Properties predicted by machine learning for real and hypothetical materials (not calculations)

ordered InAs0.25P0.75 (Amm2), S_P defect, in the growth that favours it most
functional: ML-r²SCAN+rVV10 with HSE06 band edges
remark: further charges may be stable
ΔEf(q = 0) with the Fermi energy at the VBM: 0.49 eV